Estimates, from a fitted model

compound | ML-estimated elastic constant C44 [GPa]
Ga5O, 34.2
LaTi9Si3B12, 171
MnHF, 31.4
Se0.9S0.1 [P3_121], 17.0
NaCr2Ag3O8, 14.4
CaF3Li, 45.2
In3Ni, 35.2
Tl2SBr6, 10.0
ZrSe2O8, 44.1
Rb2AgBiBr6 [Fm-3m], 7.6
Cs2In2W3Se10, 8.1
CdPt3O4, 49.3
Tm6ZnO10, 68
Ho2Zr2O7, 92
Hf0.25Ho0.75O1.909, 89
Fe2Si2MoC, 121
FePd3Ag6F20, 14.8
Dy2Ti2S7, 42.1
Mo2N3, 160
SrHPbF3, 18.7
CaMg3Sn2, 36.5
Na3EuCl5, 11.5
NbTeF9 [R3], 10.8
CrNiIr, 174
Cr0.9Pt5.1P, 73
K3CsCr2O8, 10.6
PbMg0.6Nb0.4O3, 68
ZrNH, 93
Pt0.97Au0.03, 79
NdSnCo4, 47.7
VNbO, 101